Surrogate-model predictions

compound & symmetry & system & theory & result \\
\hline
ZnTe & F-43m & Mg migration by the interstitial mechanism, zinc-blende, charge 0 & ML-predicted r2SCAN & migration barrier 0.96 eV \\
wurtzite aluminum nitride & - & Li interstitial defect neighboring a Fe-on-Al substitution & ML-estimated HSE06 & E$_b$ ($\mathrm{Fe_{Al}}$′ + $\mathrm{Li_{i}}^{•}$ → ($\mathrm{Fe_{Al}}$-$\mathrm{Li_{i}}$)$^{×}$, positive = bound) 1.08 eV \\